According to ML-r2SCAN+rVV10, ZrTl₂I₂Br₄ (space group C2/m) has a hole effective mass of 1.17 m₀.